ScPt3 (Pm-3m) by ML-DFT-r2SCAN → cohesive energy of the solid 6.41 eV/atom
tetragonal Y2Li4P5 (I4/mmm, No. 139) by ML-DFT-r2SCAN → cohesive energy of the solid 3.85 eV/atom
tetragonal La9NdTm2O18 (P4_2nm, No. 102) by ML-DFT-r2SCAN → cohesive energy of the solid 7.05 eV/atom
La3MnTe5 (P63/mcm) by ML-r²SCAN+rVV10 → cohesive energy of the solid 4.75 eV/atom
BaTaW3O8 (P-3) by ML-DFT-r2SCAN → cohesive energy of the solid 6.76 eV/atom
orthorhombic CeHf3Fe6Pd2Ru2 (Cmmm, No. 65) by ML-DFT-r2SCAN → cohesive energy of the solid 5.44 eV/atom
tetragonal Se8H8N2O4S2 (I-4, No. 82) by ML-r²SCAN+rVV10 → cohesive energy of the solid 3.22 eV/atom
monoclinic C15H8ClN2O3I (C2/m, No. 12) by ML-r²SCAN+rVV10 → cohesive energy of the solid 5.25 eV/atom
orthorhombic TaGaSi (Ama2, No. 40) by ML-DFT-r2SCAN → cohesive energy of the solid 5.50 eV/atom
tetragonal Zr2Sc10Al6Zn15Ga3 (P4/mmm, No. 123) by ML-DFT-r2SCAN → cohesive energy of the solid 3.33 eV/atom
monoclinic Rb2In2SnTe6 (C2/m, No. 12) by ML-r²SCAN+rVV10 → cohesive energy of the solid 2.95 eV/atom
orthorhombic PH6N2 (Ima2, No. 46) by ML-r²SCAN+rVV10 → cohesive energy of the solid 3.28 eV/atom
Ta10PdAu9P8 (Pmm2) by ML-DFT-r2SCAN → cohesive energy of the solid 5.58 eV/atom
monoclinic SrGaTaO5 (C2/c, No. 15) by ML-DFT-r2SCAN → cohesive energy of the solid 6.31 eV/atom
monoclinic Al3GaSe9S3 (P2_1, No. 4) by ML-DFT-r2SCAN → cohesive energy of the solid 3.49 eV/atom
orthorhombic ZrHf2N4 (Cmcm, No. 63) by ML-DFT-r2SCAN → cohesive energy of the solid 7.27 eV/atom